Machine-learning estimates, not calculations

Within estimated HSE06, interstitial Cl next to interstitial Mn in diamond cubic Si in Fd-3m is found to have a binding energy (positive if they attract) (Fermi level at the valence band's top) of 0.13 eV.

Within ML-HSE06, the Al_Si-F_C complex in 4H-SiC (remark: shallow levels aren't counted) is found to have a transition level below conduction band (+2/0) of 1.58 eV.

Ge-site Sn with an adjacent Ge vacancy, q = +2 in Ge in Fd-3m (diamond-cubic) was studied in estimated r2SCAN, where its long-range migration barrier equals 1.36 eV.

Within ML-predicted HSE06, As on the N sublattice next to Lu occupying one Al site in wurtzite AlN in P63mc (remark: shallow levels aren't counted) is found to have a +3/+2 charge-state transition energy above the VBM of 0.62 eV.